Values estimated by a neural network (not simulated directly)

ML-r²SCAN+rVV10 predicts that Ba2PtBiAs (P2_1/m) has an average phonon frequency ⟨ω⟩ of 94 cm-1. ML-DFT-r2SCAN predicts that Cu2CdHfS4 (I-42m) has an average phonon frequency ⟨ω⟩ of 185 cm-1. ML-DFT-r2SCAN gives Ca3AlAs3 (Pnma) an average phonon frequency ⟨ω⟩ of 173 cm-1. ML-DFT-r2SCAN gives NaLi2As (Fm-3m) an average phonon frequency ⟨ω⟩ of 224 cm-1.